Within ML-r²SCAN, K2O (potassium oxide) (space group Pnma) is found to have a predicted band gap volume deformation potential of -5.21 eV.
Within ML-r2SCAN+U, SrCaTi2O6 (space group R3) is found to have a predicted band gap volume deformation potential of -1.50 eV.
Within ML-r²SCAN, BaGa3TeAs2P3O20 (space group C2/c) is found to have a predicted band gap volume deformation potential of -3.39 eV.
Sr3CaRe2O8 (space group Fmm2) was studied in ML-r2SCAN+U, where its predicted band gap volume deformation potential equals 1.94 eV.
Na2LiB5P2O14 (space group P2_1/m) was studied in ML-r²SCAN, where its predicted band gap volume deformation potential equals -4.08 eV.
AgPdAuSiSe4 (space group Iba2) was studied in ML-r²SCAN, where its predicted band gap volume deformation potential equals 1.90 eV.
Sr3ZnTiO6 (space group R-3c) was studied in ML-r2SCAN+U, where its predicted band gap volume deformation potential equals -0.27 eV.
PdGe10N2H10Br2 (space group C2/m) was studied in ML-r2SCAN+rVV10, where its predicted band gap volume deformation potential equals 1.43 eV.
Within ML-r²SCAN, SnSe (tin selenide) (space group P2_12_12_1) is found to have a predicted band gap volume deformation potential of 2.28 eV.
Within ML-r2SCAN+U+rVV10, Fe(LuF4)2 (space group Cm) is found to have a predicted band gap volume deformation potential of 0.50 eV.
LaWCrO6 (space group P-31c) was studied in ML-r²SCAN, where its predicted band gap volume deformation potential equals 1.65 eV.
P2H6C4O5F (space group Cc) was studied in ML-r2SCAN+rVV10, where its predicted band gap volume deformation potential equals 0.46 eV.
Within ML-r2SCAN+U, TiGeMnO6 (space group P4_2nm) is found to have a predicted band gap volume deformation potential of -6.05 eV.
Within ML-r²SCAN, PdGe2S4 (space group Pnma) is found to have a predicted band gap volume deformation potential of 1.45 eV.
SrMnPF (space group P4/nmm) was studied in ML-r²SCAN, where its predicted band gap volume deformation potential equals 1.41 eV.
Within ML-r²SCAN, LaCs3Te3 (space group R-3) is found to have a predicted band gap volume deformation potential of 0.38 eV.